ML estimates for known or invented materials (not simulated directly)

[ML-r2SCAN+rVV10] monoclinic CsMgSe3Tl (P2_1/m), neutral Se vacancy (VSe), Se-rich limit: formation energy E_f = 1.03 eV